Estimates, from a fitted model

For each compound: ML-estimated highest optical phonon frequency [cm⁻¹]; ML-estimated rigidity modulus [gigapascals]; ML-estimated volume per atom V₀ [Å³]; ML-estimated melting point T_m [kelvin]
RbH2TaO4: 2710, 20, 13.31, 955
FeNO2F4: 1604, 11, 12.91, 415
Fe0.72Ga1.28O3: 748, 80, 10.41, 1754
V2FeNiO6: 748, 55, 10.56, 1526
As1.61Mg2O7P0.39 [C2/m]: 1112, 55, 11.58, 1436
Sr3Fe1.94Mn0.06O5: 592, 57, 14.57, 1847
Cu2SnZn2Te4S: 295, 23, 25.8, 1052
Co3AsO4F3: 849, 42, 11.57, 1350
VAg(AsSe3)2: 337, 13, 23.5, 808
Ce2.82Lu0.18SnN0.91O0.08: 373, 42, 24.5, 1853
Fe0.9Bi0.1Mn1.9O4: 681, 54, 10.97, 1653
PbH2C2O5: 2738, 17, 11.26, 739
K2BSO4F3 [P212121]: 1424, 12, 14.76, 682
Pr2Ti2O7 [Fd-3m]: 761, 90, 12.42, 2024
Hf4CdIr: 227, 58, 20.5, 1882
Nb4SiS8: 492, 53, 18.72, 1694
TiCoAs: 328, 90, 13.64, 1787
Dy0.03Tm0.97: 139, 29, 30.3, 1742
BaSeS3: 426, 14, 27.2, 941
ZrAl2O8: 1023, 59, 12.49, 1590
Ni0.87Zn0.13SeO3: 835, 42, 12.18, 1146
P6OCd4: 585, 26, 21.5, 1115
Ba3SbP: 237, 16, 38.2, 1509
MnSb2Te3I: 193, 12, 32.1, 817